{"compound": "Ca2Mg4FeNi", "space_group": "#63", "method": "ML-DFT-r2SCAN", "reflectance (650 nm) [%]": 65}
{"compound": "Rh3PtSn2", "space_group": "#26", "method": "ML-DFT-r2SCAN", "reflectance (650 nm) [%]": 59}
{"compound": "NdRh2Ga2", "space_group": "#129", "method": "ML-DFT-r2SCAN", "reflectance (650 nm) [%]": 56}
{"compound": "Ni3Cu4Pd2", "space_group": "#12", "method": "ML-DFT-r2SCAN", "reflectance (650 nm) [%]": 67}
{"compound": "Ca2PdRh3Si4", "space_group": "P-4m2", "method": "ML-DFT-r2SCAN", "reflectance (650 nm) [%]": 69}
{"compound": "Ta5Ni5Pd4Au4", "space_group": "#123", "method": "ML-DFT-r2SCAN", "reflectance (650 nm) [%]": 55}
{"compound": "Pd3Y4Ga4", "space_group": "#217", "method": "ML-DFT-r2SCAN", "reflectance (650 nm) [%]": 56}
{"compound": "PdCu2Ga3", "space_group": "#26", "method": "ML-DFT-r2SCAN", "reflectance (650 nm) [%]": 67}
{"compound": "Y2CuPt4Sn3", "space_group": "#115", "method": "ML-DFT-r2SCAN", "reflectance (650 nm) [%]": 53}
{"compound": "La3Al7Cu4Ni2", "space_group": "I-42m", "method": "ML-DFT-r2SCAN", "reflectance (650 nm) [%]": 52}
{"compound": "Ca2Pt4RuAs3", "space_group": "P-4m2", "method": "ML-DFT-r2SCAN", "reflectance (650 nm) [%]": 54}
{"compound": "La3Mg21AgGe7", "space_group": "#25", "method": "ML-DFT-r2SCAN", "reflectance (650 nm) [%]": 61}
{"compound": "La6Al4Sn2Bi3Pd12", "space_group": "F-43m", "method": "ML-DFT-r2SCAN", "reflectance (650 nm) [%]": 51}
{"compound": "Sr2Ti6RuGe", "space_group": "#12", "method": "ML-DFT-r2SCAN", "reflectance (650 nm) [%]": 52}
{"compound": "Ir4Rh3Sn", "space_group": "#123", "method": "ML-DFT-r2SCAN", "reflectance (650 nm) [%]": 72}
{"compound": "Ca2GaGeTeAs2", "space_group": "Pmmn", "method": "ML-r2SCAN+rVV10", "reflectance (650 nm) [%]": 33}